Estimates for ideal, clean interfaces

Crystal; Theory; Remark; Work of separation [J/m²]
TaS2(0001)/K2PtCl6(111) junction; ML-predicted r2SCAN+rVV10; this method failed a lab check: work of separation; 0.29
LaMg(100)/InP(100) junction; ML-predicted r2SCAN+rVV10; this method failed a lab check: work of separation; 2.86